Estimated by a model fitted to DFT

We ran ML-r2SCAN+rVV10 on monoclinic TaSe3(10-1) on top of monoclinic Ir4Si5(10-1) and found that its W_sep is 1.26 J/m².